Machine-learning estimates for possibly hypothetical materials (not simulated directly)

We ran ML-r²SCAN and r²SCAN+rVV10 on tetragonal Cs3Na3TeS2 (P4/nmm, tetragonal) and found that its total (electronic + ionic) dielectric constant is 8.2. When monoclinic Cu2GeO4 (P2, monoclinic) is calculated with ML-r2SCAN, the formation energy per atom is -1.16 eV per atom. When La2O3(0001) (P-3m1) deposited on SiO2(001) (I-42d) is calculated with ML-r²SCAN+rVV10 (remark: this method failed a lab check), the interface separation energy is 2.55 J/m². We ran ML-HSE06 + spin-orbit coupling on Hg0.0625Cd0.9375Te/Cd0.125Mg0.875Te on CdTe(001) (remark: this method failed a lab check) and found that its valence band offset Ev(first layer) − Ev(second layer) is 0.60 eV. We ran ML-r²SCAN with HSE06's shift on amorphous 43SiO2·40.7HfO2·16.3Al2O3 (remark: a learned potential made the glass; this method failed a lab check) and found that its estimated Tauc optical gap is 6.01 eV. When orthorhombic LaPtSnGe (Cmcm, orthorhombic) is calculated with ML-r2SCAN, the bare plasma frequency ωpl is 4.22 eV. We ran ML-r2SCAN on monoclinic FeRu6Zn5 (Pm, monoclinic) and found that its elastic shear modulus is 81 GPa. We ran ML-r²SCAN+U on the (10-11) surface plane of rhombohedral Cs3Cr(OH)6 (R-3c, rhombohedral) (from the bulk band edges) and found that its VBM depth below vacuum is 3.41 eV. We ran ML-r2SCAN on a-Si0.64B0.17Ca0.11Zr0.08O1.182N0.415 (remark: a learned potential made the glass) and found that its static dielectric constant ε0 is 6.81. We ran ML-r2SCAN on tetragonal MgHf6O12 (I4/m, tetragonal) and found that its estimated bandgap energy is 0.20 eV. When tetragonal YMgGeF (P4/nmm, tetragonal) is calculated with ML-HSE06, the estimated bandgap energy is 0.36 eV. When substitutional Se on the P site in hexagonal PrCd3P3 (P63/mmc, hexagonal) is calculated with ML-DD-RSH-CAM (remark: further charges may be stable; 4f levels left out), the ε(+/0) − Ev is 1.15 eV. When Mn2CoGe4Ir (P-3) is calculated with ML-r2SCAN, the formation energy per atom is -0.17 eV per atom. When orthorhombic Ir4Ge3 (Pnma, orthorhombic) is calculated with ML-r2SCAN, the estimated bandgap energy is 0.00 eV. When an Al3Lu gate electrode on amorphous HfO2 is calculated with ML-r2SCAN (remark: a learned potential made the glass; this method failed a lab check), the effective gate work function φm,eff is 3.45 eV. When tetragonal CaSr2Hf2O7 (I4/mmm, tetragonal) is calculated with ML-r2SCAN, the electronic part of the relative permittivity at the r²SCAN level is 3.90.